# Neural-network predictions for known or invented materials

Q: What does ML-HSE06 + SOC give for an Al0.875Ga0.125As0.3125P0.6875/CdSe heterostructure (substrate: GaAs0.9375P0.0625(001)) (remark: this method failed a lab check)?
A: The band offset CBM(second layer) − CBM(first layer) is -0.62 eV.

Q: What does ML-r²SCAN+rVV10 give for ZnAlGeAs3 (Cm) (remark: without LO-TO splitting)?
A: The maximum zone-center phonon frequency (no LO-TO splitting) is 373 1/cm.